* LuTiO3 (space group Cc): ML-r²SCAN+U second-order elastic constant C33 267 GPa
* GaCo2Pt3Rh2 (space group I4/mmm): ML-r2SCAN meta-GGA second-order elastic constant C33 290 GPa